The point defect Mg$_{\mathrm{Ag}}$ in AgMgAlSe$_{3}$ (Cm, no. 8) (growth conditions giving the lowest defect formation energy) was studied in ML-r2SCAN+rVV10 with HSE06 band edges (remark: further charges may be stable), where its defect formation energy with E$_{F}$ halfway between the VBM and CBM equals 0.43 eV.

Within an ML model of a dielectric-dependent hybrid + SOC, β-Al$_{0.25}$In$_{0.25}$Ga$_{1.5}$O$_{3}$/β-(Al$_{0.75}$In$_{0.25}$)$_{2}$O$_{3}$, strained to β-Ga$_{2}$O$_{3}$ (010) (remark: this method failed a lab check) is found to have a conduction band offset (β-Al$_{1.5}$In$_{0.5}$O$_{3}$ relative to β-Al$_{0.25}$In$_{0.25}$Ga$_{1.5}$O$_{3}$) of 0.82 eV.

Cu$_{3}$Au(111) on a Sc$_{2}$Si$_{2}$O$_{7}$(110) substrate was studied in ML-r2SCAN+rVV10 with HSE06 band edges, where its n-SBH equals 2.09 eV.

Within ML-r2SCAN+rVV10, RbZnMoF$_{6}$ (Imma, no. 74) (300 K) is found to have a κ$_{lat}$ without phonon-isotope scattering of 1.08 W/m-K.